Estimates for ideal, clean interfaces

1. NaCl-type HoS (100)/rhombohedral CaCN2 (01-12) junction: surrogate r²SCAN+rVV10 (remark: this method failed a lab check: work of separation) ideal work of separation (W_sep) 0.77 J m-2
2. bcc Cr (100)/hexagonal MoSe2 (0001) junction: surrogate r²SCAN+rVV10 (remark: this method failed a lab check: work of separation) ideal work of separation (W_sep) 1.16 J m-2
3. cubic AlP (100)/rhombohedral NaLuS2 (10-14) junction: surrogate r²SCAN+rVV10 ideal work of separation (W_sep) 1.11 J m-2
4. fcc Au (111)/orthorhombic BaTiO3 (010) junction: surrogate r²SCAN+rVV10 (remark: this method failed a lab check: work of separation) ideal work of separation (W_sep) 0.74 J m-2
5. Rh(001) on B-ended MgB2(10−14) (aluminium diboride structure): surrogate r²SCAN+rVV10 (remark: this method has passed no lab check, and failed one on pairs that react) separation work 4.39 J m-2
6. cubic Ir3Ge7 (110)/chalcopyrite AgGaTe2 (110) junction: surrogate r²SCAN+rVV10 (remark: this method failed a lab check: work of separation) ideal work of separation (W_sep) 1.31 J m-2
7. F-43m BeTe(110) on R-3m B6O(01-12): surrogate r²SCAN+rVV10 ideal work of separation (W_sep) 1.23 J m-2
8. cubic LaPb3 (100)/orthorhombic PtSi (100) junction: surrogate r²SCAN+rVV10 ideal work of separation (W_sep) 2.32 J m-2